- Hg2BrN3 (R3m): ML-r2SCAN+rVV10 and r2SCAN hole polaron binding 53 meV
- GaBa3O4Cl (Cc): ML-r2SCAN+rVV10 and r2SCAN hole polaron binding 272 meV
- AgLuS2 (P3m1): ML-r²SCAN hole polaron binding 51 meV
- BiPoO4 (Cc): ML-r²SCAN hole polaron binding 184 meV
- K2SbInP2 (Ibam): ML-r2SCAN+rVV10 and r2SCAN hole polaron binding 33 meV
- germanium carbide (GeC) (P63mc): ML-r²SCAN hole polaron binding 23.3 meV
- Sc2Se2S (C2/m): ML-r2SCAN+rVV10 and r2SCAN hole polaron binding 36 meV
- K7LiTb8O16 (P63/mmc): ML-r²SCAN hole polaron binding 322 meV
- Rh2BaO4 (Fd-3m): ML-r²SCAN hole polaron binding 89 meV
- LiBaAs (P4/nmm): ML-r²SCAN hole polaron binding 27.7 meV
- ZnRbH3 (P63/mmc): ML-r²SCAN hole polaron binding 199 meV
- CaRa5S6 (C2/m): ML-r2SCAN+rVV10 and r2SCAN hole polaron binding 104 meV
- ScYO4 (Cm): ML-r²SCAN hole polaron binding 264 meV
- YAl2Tl4ClO7 (C2/m): ML-r²SCAN hole polaron binding 129 meV
- BPH6 (Pmn21): ML-r2SCAN+rVV10 and r2SCAN hole polaron binding 175 meV
- CaLu2O4 (Fd-3m): ML-r²SCAN hole polaron binding 304 meV
- BrNbO2 (P63/mmc): ML-r²SCAN hole polaron binding 152 meV
- Cu7In14TiAs7Se19 (Pc): ML-r²SCAN hole polaron binding 15.8 meV
- Be2MgSe3 (Cc): ML-r²SCAN hole polaron binding 52 meV
- PdSO3 (C2/m): ML-r²SCAN hole polaron binding 89 meV
- SnLa2O5 (P21): ML-r²SCAN hole polaron binding 303 meV
- La2SrTe4 (I-42d): ML-r2SCAN+rVV10 and r2SCAN hole polaron binding 22.9 meV
- CaLa2O4 (I4/mmm): ML-r²SCAN hole polaron binding 275 meV
- PdSr2S4 (Pbam): ML-r²SCAN hole polaron binding 39 meV